A machine-learned model estimated all of the following values to approximate the stated functional; they are not calculations or measurements. Some random noise has been added.

At the surrogate HSE06 level, the defect-pair binding energy for silicon with Sb on a host lattice site sitting right next to an extra Al atom between lattice sites (remark: all defects neutral) is 0.1 eV.
Our surrogate HSE06 estimate of the pair binding energy (energy of the isolated neutral defects minus that of the neutral pair) for the nearest-neighbour configuration of one Au atom in place of a host Si atom and Zn at an interstitial site in SiGe, ordered as zinc blende (the real alloy is random) is 2.2 eV.
With surrogate HSE06, the neutral binding energy (referenced to the two isolated neutral defects, positive if pairing is favoured) for the 1NN complex of the Mo_i defect with one Ba atom in place of a host Si atom in silicon is 2.8 eV.
The binding energy for the first-neighbour pair formed by a single Be atom replacing Ge and Al substituting for Si in SiGe (remark: all defects neutral), according to surrogate HSE06, is about 0.3 eV.
Note on SiGe, ordered as zinc blende (the real alloy is random) containing Ni at an interstitial site and the Zn_Ge substitutional defect as nearest neighbours: neutral-pair binding energy with surrogate HSE06 is about 1.3 eV.
For the pairing energy (isolated neutral defects minus neutral pair, positive if bound) for a defect pair in germanium with Ru at an interstitial site next to interstitial Hf, the surrogate HSE06 value is 1.81 eV.
With surrogate HSE06, the binding energy (separated minus paired, all defects neutral) for the first-neighbour pair formed by a substitutional Pt atom and a substitutional vanadium atom in Si (Fd-3m) is about 2.0 eV.
Density functional theory with surrogate HSE06 puts the binding energy for the 1NN complex of the Cu interstitial with one Pd atom in place of a host Si atom in silicon (remark: all defects neutral) at 1.68 eV.
For reference, the surrogate HSE06 binding energy (cost of moving the two defects far apart, all species neutral) for Ge (Fd-3m) containing an extra W atom between lattice sites and an interstitial Zn atom as nearest neighbours is 1.6 eV.
Method: surrogate HSE06; property: neutral binding energy (referenced to the two isolated neutral defects, positive if pairing is favoured); structure: substitutional Se on the Si site immediately neighbouring C on the Si sublattice in SiGe; value: 0.7 eV.
As for the Cr_i defect adjacent to Zn at an interstitial site in germanium, the defect binding energy (pair and separate parts all uncharged, positive means bound) with surrogate HSE06 comes out at about 1.0 eV.
